Hg2NbO8 [P61] by ML-r2SCAN -> estimated band gap 0.49 eV
a-Si0.95B0.05O0.83N0.76 by ML-r2SCAN+rVV10 (remark: a learned potential made the glass) -> density 2.65 g/cm³